Surrogate-model predictions

Formula  Symmetry  System  Functional  Remark  Result
cubic Y2O3  Ia-3  Al on Y's site next to Ti on Y's site  ML-estimated HSE06  shallow levels aren't counted  E_C − ε(+1/0) 1.77 eV
α-quartz GeO₂  P3₁21  defect pair of interstitial vanadium and an I dopant on an O site  estimated HSE06  shallow levels aren't counted  transition level below conduction band (+4/+3) 5.36 eV
HfSiO4  I41/amd  nearest-neighbor pair of chlorine at an oxygen site and cadmium on the hafnium site  ML-estimated HSE06  shallow levels aren't counted  +2/+1 thermodynamic level below the CBM 7.24 eV
zinc-blende InP  -  P_In-Ni_i complex  ML-predicted HSE06  shallow levels aren't counted  transition level below conduction band (+2/+1) 0.55 eV
β-Ga2O3  C2/m  Na_Ga-S_O pair  estimated HSE06  shallow levels aren't counted  distance of the +4/+2 level below the conduction band 2.29 eV
4H-SiC  P63mc  W on C's site next to interstitial C  estimated HSE06  shallow levels aren't counted  E_C − ε(0/-1) 0.28 eV
theta-Al2O3  -  substitutional tungsten on the aluminum sublattice paired with interstitial chromium  ML-estimated HSE06  shallow levels aren't counted  ε(-1/-2) measured down from the conduction band edge 0.07 eV
bixbyite In2O3  -  Mo_In-Ti_In pair  ML-predicted HSE06  shallow levels aren't counted  charge transition level (+3/+2) below the conduction band minimum 0.53 eV